Crystal; Symmetry; System; Theory; Remark; Result
cubic La6SbPO10; P-43m; -; ML-PBEsol; -; formation energy per atom -3.02 eV atom⁻¹
monoclinic Ni3Ba2NaO6; C2/m; (101) surface plane, from the bulk band edges; ML-HSE06; -; ionization potential (IP) 4.67 eV
orthorhombic SbB4; Pnma; Sb_i migration, path: the easiest; ML-HSE06 on a learned potential's paths; -; migration energy ΔE_m 0.88 eV
Mg2CdZnS4; I-42m; Cd vacancy, in the growth that favours it most; ML-r2SCAN with HSE06 band edges; further charges may be stable; E_form (E_F at midgap) 2.11 eV
tetragonal IrCoInZn2Ti2Ta; I-4m2; (100) surface plane; ML-r²SCAN; -; work function 4.31 eV
monoclinic VZrN3; C2/c; -; ML-r²SCAN; -; formation energy per atom -1.30 eV atom⁻¹
junction between YAl0.5Sc0.5O3 and Sr0.5Ca0.5SnO3, pseudomorphic on KTaO3(001); -; -; an ML model of a dielectric-dependent hybrid + SOC; this method failed a lab check; E_v(YAl0.5Sc0.5O3) - E_v(Sr0.5Ca0.5SnO3) 0.74 eV
a-GeAsSe (atomic ratio Ge:As:Se = 23:42:35); -; -; ML-r2SCAN+rVV10; a learned potential made the glass; ΔE_f -0.03 eV atom⁻¹
R-3m Pt3Te4(0001) on I-42d CuGaSe2(101); -; -; ML-r2SCAN+rVV10; this method failed a lab check; work of separation (WoS) 0.34 J m-2
cubic C(110)/Ba2OTe(001) heterojunction; -; -; ML-r2SCAN+rVV10 with HSE06 band edges; -; E_v(C) - E_v(Ba2OTe) -0.96 eV
SiO2/HfO2 (amorphous, oxide dipole layer with Cs/W = 75/25); -; -; ML-r²SCAN; "a learned potential made the glass; this method failed a lab check; the HfO2 is largely crystalline"; threshold voltage shift -1.724 V
RuS2(100) covered by Ge(110); -; -; ML-r2SCAN+rVV10; this method failed a lab check; work of separation (WoS) 1.58 J m-2
tetragonal Ga5Nb8Ti12TeC13; I-4; v_C^{0}, C-rich limit; ML-r²SCAN; -; E_f 1.70 eV
monoclinic Ga2Ge; P2/c; -; ML-r²SCAN; -; estimated band gap E_g 0.00 eV
triclinic SrAl15Cu3S23; P1; -; ML-r2SCAN+rVV10; -; formation energy per atom -1.17 eV atom⁻¹
tetragonal BeRbBAs2; I-4m2; (103) surface plane; ML-r2SCAN+rVV10; -; specific surface energy 0.37 J m-2
monoclinic RbLaN4H8; Cc; -; ML-r²SCAN; -; hole effective mass m_p* 6.3 m_0
rhombohedral Zn3MgLa6Sr3O16; R3m; -; ML-r2SCAN+U; -; hole effective mass m_p* 2.43 m_0
orthorhombic PdTh; Cmcm; (010) surface plane; ML-r²SCAN; -; work function 3.00 eV
4H-SiC covered by Ta0.9Pr0.1Se2.4; -; -; ML-r2SCAN with hybrid band edges; "a learned potential made the glass; this method failed a lab check; 4f levels left out"; E_c(Ta0.9Pr0.1Se2.4) - E_c(4H-SiC) 0.37 eV
C14H17NO2; P21; (10-3) surface, from the bulk band edges; ML-r²SCAN; -; ionization potential (IP) 5.54 eV
Fm-3m Cs2PbCl6(111) on P42/mnm MnO2(100); -; -; ML-r2SCAN+rVV10 with HSE06 band edges; -; E_v(Cs2PbCl6) - E_v(MnO2) -0.11 eV
HfMo5Sb4; C2/m; (100) surface; an ML model of the study of adsorption in HSE06 (starting from r2SCAN's structures); -; OH adsorption energy (HSE06) -0.54 eV
Si14Ge7Te3As23; Aea2; (111) surface; ML-r²SCAN; -; specific surface energy 0.45 J m-2
trigonal Cr2AlN3; P-3m1; -; ML-HSE06; -; estimated band gap E_g 2.72 eV
junction between Al0.625Ga0.375As and AlAs0.8125P0.1875, pseudomorphic on Ge(110); -; -; ML-HSE06 + SOC; this method failed a lab check; E_c(AlAs0.8125P0.1875) - E_c(Al0.625Ga0.375As) -0.26 eV
WSe2(0001) covered by SrMg2Sb2(10-11); -; -; ML-r2SCAN+rVV10; this method failed a lab check; work of separation (WoS) 0.34 J m-2
bilayer ScAgSb2S6; -; -; ML-r2SCAN+rVV10; this method failed a lab check; reversible work of separation per unit interface area 0.319 J m-2
amorphous SiO2/HfO2 with an oxide layer of 75% Ti and 25% V; -; -; ML-r²SCAN; "a learned potential made the glass; this method failed a lab check; the HfO2 is largely crystalline"; threshold voltage shift -0.172 V
Im-3m Li(110) on Pnma CaSnO3(010); -; -; ML-r2SCAN+rVV10 with HSE06 band edges; this method failed a lab check; Schottky barrier height for electrons 0.03 eV
hexagonal MoRuS4; P-6m2; S_i migration, path: the easiest; ML-HSE06 on a learned potential's paths; -; migration energy ΔE_m 0.46 eV
CuAlSe2(110) covered by TbZn(100); -; -; ML-r2SCAN+rVV10 with HSE06 band edges; "this method failed a lab check; 4f levels left out"; Schottky barrier height for electrons 0.67 eV